TmRu4B4 in I41/acd by ML-DFT-r2SCAN → formation enthalpy -0.5 eV/atom